Estimates for ideal, clean interfaces

Task: estimate the estimated r²SCAN+rVV10 result for CuBr(111)A grown on MgAl2Se4(0001).
Answer: W_sep 0.28 J/m²

Q: What does estimated r²SCAN+rVV10 give for MoC(11-20) grown on Ba2ZnN2(001) (remark: this method failed a lab check: work of separation)?
A: The W_sep is 1.77 J/m².

Q: What does estimated r²SCAN+rVV10 give for Zr5Te4(100) grown on HoTl(110)?
A: The W_sep is 1.22 J/m².

Task: estimate the estimated r²SCAN+rVV10 result for Zr5Al3C(0001) grown on RuB2(100).
Answer: W_sep 3.94 J/m²

Q: What does estimated r²SCAN+rVV10 give for LaCu2(10-10) grown on hexagonal YSi2(10-11)?
A: The W_sep is 2.44 J/m².

Task: estimate the estimated r²SCAN+rVV10 result for tetragonal YSi2(103) grown on Pd(110).
Answer: W_sep 4.13 J/m²

Q: What does estimated r²SCAN+rVV10 give for AuZn(110) grown on NiAl(110)?
A: The W_sep is 2.71 J/m².

Task: estimate the estimated r²SCAN+rVV10 result for cubic La(110) grown on ScSe(100).
Answer: W_sep 1.25 J/m²